monoclinic NbS6V2 in C2/m by ML-r²SCAN+rVV10 => estimated energy band gap 0.00 eV
orthorhombic Au2GeS4Sr(001) surface in I222 by ML-r²SCAN => γ_surf 0.21 J m⁻²
AgTe2I in P21/c by ML-HSE06 => estimated energy band gap 1.36 eV
orthorhombic La4NiY in Pbam by ML-r²SCAN => Drude plasma frequency 2.14 eV
rhombohedral Ca2InRu in R-3m by ML-r²SCAN => Drude plasma frequency 3.65 eV
interface between Hf5Si3 and F-terminated diamond (001) by ML-r²SCAN with HSE06 band edges (remark: this method failed a lab check) => electron Schottky barrier 0.51 eV
tetragonal Co2S4W in I-42m, S_i center by ML-DD-RSH-CAM (remark: further charges may be stable) => transition level ε(−/0) measured from the VBM 2.10 eV
tetragonal FeMg14MnO16 in P4/mmm, v_O^0 center, O-rich growth conditions by ML-r²SCAN+U => E_form 6.58 eV
orthorhombic Ge3In3Li3S12Sm2 in P222 by ML-DD-r²SCANH with spin-orbit coupling (remark: 4f levels left out) => estimated energy band gap 2.27 eV
hexagonal TlInS2 (0001)/cubic GaAs (110) junction by ML-r²SCAN+rVV10 with HSE06 band edges => valence band offset ΔEv (positive if lower in the substrate) 0.39 eV
Fm-3m NaCl(100) on P-62m Pd2Ge(10-10), fit 2 by ML-r²SCAN+rVV10 (remark: this method failed a lab check) => work of separation 0.50 J m⁻²
NaTa0.25Nb0.75O3/K0.5Na0.5Ta0.5Nb0.5O3 on CaTiO3(001) by an ML model of a dielectric-dependent hybrid + SOC (remark: this method failed a lab check) => valence band offset ΔEv (positive if lower in the second layer) -0.06 eV
trigonal Ba3Ga2Ge4 in P31m, v_Ba^0 center, Ba-rich growth conditions by ML-r²SCAN => E_form 2.85 eV
rhombohedral C4NTi4W in R-3m by ML-r²SCAN => E_form -1.03 eV atom⁻¹
Y2O3 in P3121, (01-11) surface, from the bulk band edges by ML-r²SCAN => E_vac − E_VBM 6.03 eV
tetragonal ordered Hf0.5Ti0.5Zn in P4/mmm by ML-r²SCAN => modulus of rigidity 61 GPa
monoclinic CsFeO7V2 in P2/c by ML-HSE06 => estimated energy band gap 3.60 eV
a-Si0.52La0.48OxNy (N/(N+O) = 0.17) by an ML model of a learned potential => specific mass 4.67 g cm⁻³
hexagonal Al12Ga12HfMg3 in P6_3/mmc by ML-r²SCAN => incompressibility 76 GPa
monoclinic Li2S3Ti in C2/m by ML-HSE06 => estimated energy band gap 1.64 eV
a-Al0.64Si0.36OxNy (N/(N+O) = 0.22) by ML-r²SCAN+rVV10 (remark: a learned potential made the glass) => modulus of elasticity in tension 151 GPa
monoclinic Cu2LaMg2(10-1) surface in C2/m by ML-BEEF-vdW, on RPBE's structures => energy of adsorption Ead of hydrogen at the BEEF-vdW level -0.46 eV
orthorhombic In2Se in Cmcm by ML-HSE06 => estimated energy band gap 0.00 eV
tetragonal CuGaTe4Zn2 in I-42m by ML-r²SCAN (remark: without LO-TO splitting) => maximum zone-center phonon frequency (no LO-TO splitting) 206 cm⁻¹
monoclinic CuHf4OZr2 in P2_1/m by ML-r²SCAN+rVV10 => incompressibility 134 GPa
orthorhombic IrRh2Zn in Cmmm by ML-r²SCAN => Drude plasma frequency 6.64 eV
P63mc AlN(11-20) on P-4m2 InGaP2(001) [zincblende (100)], fit 2 by ML-r²SCAN+rVV10 with HSE06 band edges => valence band offset ΔEv (positive if lower in the substrate) -1.74 eV
a-Te0.49Bi0.21Zr0.16Pb0.14O1.755 by ML-r²SCAN+rVV10 (remark: a learned potential made the glass) => formation energy -1.63 eV atom⁻¹
LaScO3–LaAl0.5Sc0.5O3 heterointerface, strained to KTa0.5Nb0.5O3 (001) by an ML model of a dielectric-dependent hybrid + SOC (remark: this method failed a lab check) => valence band offset ΔEv (positive if lower in the second layer) 0.00 eV
orthorhombic MgN2Si(110) surface in Pmc2_1 by ML-r²SCAN => E_vac − E_VBM 4.62 eV
orthorhombic AlTa in Cmcm by ML-r²SCAN => incompressibility 173 GPa
triclinic C11H9NO2Se in P-1 by ML-r²SCAN, quasi-harmonic to first order => direction-averaged linear expansion coefficient αL(300 K) computed with the r2SCAN functional 21.6 10⁻⁶/K